# Machine-learning estimates for real and hypothetical materials (not calculations)

formula	symmetry	case	method	result
Sc6WO12	R-3	at 300 K	ML-r²SCAN	κ_lat without phonon-isotope scattering 6 W/m·K
barium nitridoborate (Ba3B2N4)	Immm	at 300 K	ML-r²SCAN	κ_lat without phonon-isotope scattering 1.7 W/m·K
sodium tellurate (Na2TeO4)	Pbcn	temperature: 300	ML-r²SCAN	average lattice thermal conductivity κL at 300 K without isotope scattering (Boltzmann transport equation, r2SCAN) 2.1 W/m·K
AuZr7O16	P1	-	ML-r²SCAN	average lattice thermal conductivity κL at 300 K without isotope scattering (Boltzmann transport equation, r2SCAN) 5 W/m·K
La9Nd3Y20O48	Ia-3d	-	ML-r²SCAN	average lattice thermal conductivity κL at 300 K without isotope scattering (Boltzmann transport equation, r2SCAN) 4 W/m·K
Sn15Os3O14	Cm	at 300 K	ML-r²SCAN	κ_lat without phonon-isotope scattering 2.8 W/m·K
Be15SiB2C6	Imm2	temperature: 300	ML-r2SCAN+rVV10	average lattice thermal conductivity κL at 300 K without isotope scattering (Boltzmann transport equation, r2SCAN) 37 W/m·K
Ca3RuO5	P21/c	temperature: 300	ML-r²SCAN	average lattice thermal conductivity κL at 300 K without isotope scattering (Boltzmann transport equation, r2SCAN) 4 W/m·K
sulfur trioxide (SO3)	Pnma	at 300 K	ML-r²SCAN	κ_lat without phonon-isotope scattering 3 W/m·K
CdMgSe2	P-3m1	-	ML-r2SCAN+rVV10	average lattice thermal conductivity κL at 300 K without isotope scattering (Boltzmann transport equation, r2SCAN) 2.2 W/m·K
ordered Zn0.5Mg0.5Te	P-4m2	temperature: 300	ML-r²SCAN	average lattice thermal conductivity κL at 300 K without isotope scattering (Boltzmann transport equation, r2SCAN) 13 W/m·K
Al5Zn3InTe9Se3	C2	-	ML-r²SCAN	average lattice thermal conductivity κL at 300 K without isotope scattering (Boltzmann transport equation, r2SCAN) 4 W/m·K
Ba2CaSe3	P-3m1	at 300 K	ML-r2SCAN+rVV10	κ_lat without phonon-isotope scattering 4 W/m·K
Sr3Ca3As4S12	Pnnm	-	ML-r²SCAN	average lattice thermal conductivity κL at 300 K without isotope scattering (Boltzmann transport equation, r2SCAN) 0.9 W/m·K
CrTiNbO6	C2/c	at 300 K	ML-r2SCAN+U	κ_lat without phonon-isotope scattering 8 W/m·K
InRh3S6	I41/amd	at 300 K	ML-r2SCAN+rVV10	κ_lat without phonon-isotope scattering 13 W/m·K
In2MoO4	Imma	at 300 K	ML-r2SCAN+U	κ_lat without phonon-isotope scattering 4 W/m·K
KVN2	Fd-3m	-	ML-r²SCAN	average lattice thermal conductivity κL at 300 K without isotope scattering (Boltzmann transport equation, r2SCAN) 7 W/m·K
copper antimony diselenide (CuSbSe2)	Pnma	at 300 K	ML-r2SCAN+rVV10	κ_lat without phonon-isotope scattering 1.9 W/m·K
LaAlN2	R3m	temperature: 300	ML-r²SCAN	average lattice thermal conductivity κL at 300 K without isotope scattering (Boltzmann transport equation, r2SCAN) 9 W/m·K
Ac2BeO4	I4/mmm	at 300 K	ML-r2SCAN+U	κ_lat without phonon-isotope scattering 5 W/m·K
ThTiO4	I41/a	temperature: 300	ML-r²SCAN	average lattice thermal conductivity κL at 300 K without isotope scattering (Boltzmann transport equation, r2SCAN) 6 W/m·K
distrontium germanide (Sr2Ge)	Fm-3m	temperature: 300	ML-r²SCAN	average lattice thermal conductivity κL at 300 K without isotope scattering (Boltzmann transport equation, r2SCAN) 4 W/m·K
Sr2Nd2O5	Cmcm	at 300 K	ML-r²SCAN	κ_lat without phonon-isotope scattering 4 W/m·K